{"compound": "BAlO3", "space_group": "P6_3cm", "method": "ML-r2SCAN shifted to the HSE06 gap", "index of refraction at 589 nm for light polarized perpendicular to the c-axis": 1.68}
{"compound": "KRb2PtF7", "space_group": "P4/mbm", "method": "ML-r2SCAN shifted to the HSE06 gap", "index of refraction at 589 nm for light polarized perpendicular to the c-axis": 1.55}
{"compound": "BaSr2SnF8", "space_group": "I4/mmm", "method": "ML-r2SCAN shifted to the HSE06 gap", "index of refraction at 589 nm for light polarized perpendicular to the c-axis": 1.63}
{"compound": "HgGa2S4", "space_group": "P6_3mc", "method": "ML-r2SCAN+rVV10 shifted to the HSE06 gap", "index of refraction at 589 nm for light polarized perpendicular to the c-axis": 2.73}
{"compound": "Cs4WO5", "space_group": "I4", "method": "ML-r2SCAN shifted to the HSE06 gap", "index of refraction at 589 nm for light polarized perpendicular to the c-axis": 1.87}
{"compound": "Zn7Si2O8(OF)6", "space_group": "P6_3", "method": "ML-r2SCAN shifted to the HSE06 gap", "index of refraction at 589 nm for light polarized perpendicular to the c-axis": 1.65}
{"compound": "Mn2GaO4", "space_group": "P4_122", "method": "ML-r2SCAN+U shifted to the HSE06 gap", "index of refraction at 589 nm for light polarized perpendicular to the c-axis": 2.19}
{"compound": "BaSiF4", "space_group": "P4/nmm", "method": "ML-r2SCAN+rVV10 shifted to the HSE06 gap", "index of refraction at 589 nm for light polarized perpendicular to the c-axis": 1.76}